Output of a DFT surrogate for materials that may not exist:

ML-HSE predicts that strontium vanadium bismuth fluoride (SrV2BiF15) in C2, #5 has a linear birefringence of 0.026.

ML-r²SCAN and HSE06 gives cesium hexafluoroosmate(V) (CsOsF6) in Cmmm, #65 a linear birefringence of 0.030.

ML-r²SCAN predicts that Cs2Ta4MnPd3Se12 in Fddd, #70 has a linear birefringence of 0.514.

ML-HSE gives tellurium trioxide (TeO3) in P21/c, #14 a linear birefringence of 0.104.

ML-HSEsol, of the electrons alone, at long wavelengths predicts that LiGaGe2Se6 in Cc, #9 has a linear birefringence of 0.095.

ML-HSE predicts that YSeF in P63/mmc has a linear birefringence of 0.117.

ML-r²SCAN gives lanthanum borate (LaBO3) in Cmcm, #63 a linear birefringence of 0.048.

ML-r²SCAN+U and PBEsol+U gives niobium molybdenum oxide (Nb2MoO6) in P2/c, #13 a linear birefringence of 0.723.

ML-HSE predicts that HgAsCrS4 in Imma, #74 has a linear birefringence of 0.234.

ML-r²SCAN and r²SCAN+rVV10 predicts that NaAlGeTe4 in I-4 has a linear birefringence of 0.143.

ML-HSE predicts that calcium strontium oxide (Ca4Sr2O7) in Cmce, #64 has a linear birefringence of 0.028.

ML-r²SCAN gives Ba4Zr2Be6Te11O36 in P-1, #2 a linear birefringence of 0.122.

ML-HSE gives NaScP2O7 in P21 a linear birefringence of 0.021.

ML-HSE gives Bi2Si3O9 in P63/m, #176 a linear birefringence of 0.047.

ML-HSE gives Mg4PNSe in Cmcm a linear birefringence of 0.049.

ML-r²SCAN gives SrSm2PtO6 in C2221 a linear birefringence of 0.058.